formula & functional & remark & work of separation [J/m²] \\
\hline
BaO-terminated BaTiO$_3$(001) covered by In(101) & ML-r²SCAN+rVV10 & this method failed a lab check & 0.57 \\
Zn(0001) on LiF(110) (rock salt structure) & ML-r²SCAN+rVV10 & this method failed a lab check & 0.39 \\